ML estimates (not simulated directly)

ML-r2SCAN meta-GGA gives orthorhombic LaMg4Zn in #51 a bulk modulus −V(∂P/∂V) of 42 GPa. ML-optB86b-vdW gives Ca3In3Sn7Au2 in Cmce a calculated density of 7.26 g/cm³. ML-r2SCAN meta-GGA predicts that trigonal ScTa3Sn2C2 in #156 has an ε2^inter(5 eV) of 11.7. ML-r2SCAN meta-GGA gives trigonal CaPdTeO6 in #149 (at a temperature of 300 K) an off-diagonal contribution to lattice thermal conductivity in percent of 1.0.